{"compound": "MgBe₂ZnTe₄", "space_group": "I4̄", "system": "Tm(Be) center", "method": "ML-hybrid DFT (HSE06)", "remark": "further charges may be stable; 4f levels left out", "(+1/0) donor level below the conduction band [eV]": 0.53}
{"compound": "Ac₂Ag₂O₂TeSe", "space_group": "P4mm", "system": "V(Te) center", "method": "ML-r²SCAN with HSE06 band edges", "remark": "further charges may be stable", "(+1/0) donor level below the conduction band [eV]": 1.45}
{"compound": "CsAs₂Se₃", "space_group": "Pnma", "system": "Ga(Se) center", "method": "ML-r²SCAN+rVV10 with HSE06 band edges", "remark": "further charges may be stable", "(+1/0) donor level below the conduction band [eV]": 1.12}
{"compound": "Bi(HSeO₃)(SeO₃)", "space_group": "Cc", "system": "S(O) center", "method": "ML-DD-RSH-CAM", "remark": "further charges may be stable", "(+1/0) donor level below the conduction band [eV]": 3.73}
{"compound": "CdGaON", "space_group": "Pca2₁", "system": "C(N) center", "method": "ML-hybrid DFT (HSE06)", "remark": "further charges may be stable", "(+1/0) donor level below the conduction band [eV]": 1.03}
{"compound": "Cd₁₀TeSe₂S₇", "space_group": "I4̄m2", "system": "S(Cd) center", "method": "ML-r²SCAN+rVV10 with HSE06 band edges", "remark": "further charges may be stable", "(+1/0) donor level below the conduction band [eV]": 1.27}
{"compound": "Ca(N3)2", "space_group": "Fddd", "system": "C on N's site", "method": "ML-DD-RSH-CAM", "remark": "further charges may be stable", "(+1/0) donor level below the conduction band [eV]": 4.39}
{"compound": "Ga₄C₃", "space_group": "R3̄m", "system": "C(Ga) center", "method": "ML-hybrid DFT (HSE06)", "remark": "further charges may be stable", "(+1/0) donor level below the conduction band [eV]": 0.06}